* Al7Ag16SnAu8 (P-43m): ML-r2SCAN Ranganathan–Ostoja-Starzewski anisotropy index 1.99
* monoclinic Sc15Tc4Ni5 (P2/m, No. 10): ML-r2SCAN Ranganathan–Ostoja-Starzewski anisotropy index 0.35
* monoclinic Sr5Ge5Si2 (C2/m, No. 12): ML-r2SCAN Ranganathan–Ostoja-Starzewski anisotropy index 0.31
* orthorhombic CuGe5 (Cmmm, No. 65): ML-r2SCAN Ranganathan–Ostoja-Starzewski anisotropy index 1.03